Estimates from a network trained on simulations for real and hypothetical materials (not simulated directly):

Ta3Pd4Rh8 (Immm) by ML-r²SCAN → C33 362 GPa
Mn4IrPd3 (P4mm) by ML-r²SCAN → C33 203 GPa
Ac2LaIn15Pt3 (P21/c) by ML-r²SCAN → C33 104 GPa
TiPdN5 (P4/mmm) by ML-r²SCAN → C33 241 GPa
NpH3CAsO5 (P-1) by ML-r2SCAN+rVV10 → C33 48 GPa
Sc18Ti6V4P12I3 (P4/mmm) by ML-r²SCAN → C33 142 GPa
NpAsTe (P4/nmm) by ML-r²SCAN → C33 94 GPa
La3YCo3S2 (P4/nmm) by ML-r²SCAN → C33 114 GPa